Properties predicted by machine learning for possibly hypothetical materials (not simulated directly).

When BaSn2F6·H2O (P-1) is calculated with ML-r²SCAN, the electronic permittivity by r2SCAN is 2.85.

When orthorhombic ordered Zr₀.₅Hf₀.₅O₂ (Pbca, orthorhombic) is calculated with ML-r²SCAN, the electronic permittivity by r2SCAN is 4.83.

We ran ML-r²SCAN and PBEsol+U on higher manganese silicide Mn₄Si₇ and found that its electronic permittivity is 30.6.

When Sn7S10 (R32) is calculated with ML-HSE, the electronic permittivity is 7.27.